These calculated values have been blurred a little, so none is exact

crystal; space group; case; method; remark; result
HfZrO4; Pc; Ga on Hf's site next to Ga on Hf's site, an ordered alloy; approximate HSE06; the host may rearrange around Ga_Hf–Ga_Hf(0); (0/2−) level relative to the valence band maximum 1.97 eV
α-Al2O3; R-3c, No. 167; Ga_Al–Cu_i; approximate HSE06; the host may rearrange around Ga_Al–Cu_i(-1); (+/−) level relative to the valence band maximum 6.68 eV
monoclinic HfO2; P2_1/c, No. 14; Ti_Hf–N_i; approximate HSE06; Ti_Hf–N_i can rearrange into a lower defect; (2+/+) level relative to the valence band maximum 1.76 eV